NaSr$_2$SbTe (space group No. 194)
functional: ML-r²SCAN+rVV10
cohesive energy: 3.5 eV/atom

Tl$_2$AlF$_5$ (space group No. 63)
functional: ML-DFT-r2SCAN
gap slope with pressure: -103 meV/GPa